1. Mg4Ti4Co12Ir15Rh5(001) (P-42m, #111): ML-r2SCAN work function Φ 3.7 eV